Source of all values: a machine-learned model estimating the named method's output, not calculations or measurements. Some random noise has been added.

For a defect pair in single-layer WS₂ with Nb occupying one W site next to a single C atom replacing S, the ML-predicted HSE pair stabilization energy (energy saved by combining two neutral defects into a neutral complex) is 1.2 eV.
Question: For P on Al's site next to interstitial Sc in rhombohedral LaAlO3 (R-3c), what is the association energy for neutral defects (energy cost of separating the pair) in ML-predicted HSE? Answer: about 1.4 eV.
Note that the ML-predicted HSE binding energy (positive if they attract) (between neutral defects) for the S(i)–Ru(Ge) pair in diamond-cubic germanium (Fd-3m, No. 227) is 0.8 eV.
In ML-predicted HSE, the binding energy (neutral pair relative to its separate neutral parts, positive if bound) associated with the first-neighbour pair formed by an extra Sc atom on the monolayer and an adsorbed Mo atom in single-layer WSe₂ is about 3.4 eV.
In the ML-predicted HSE description of a vacancy with two In and one Sb on neighbouring lattice sites in diamond cubic Si (Fd-3m), the total association energy (energy released when the vacancy and all dopants come together, all species neutral) is about 5.1 eV.
With the ML-predicted r2SCAN+rVV10 functional, the relaxed separation work (lower of the values for leaving the impurity on the film or on the substrate) for Hf-terminated HfB₂(0001) covered first with O at 10.1 atoms per nm² and then with Al(111) (remark: this method has passed no lab check, and failed one on pairs that react) works out to 1.10 J/m^2.
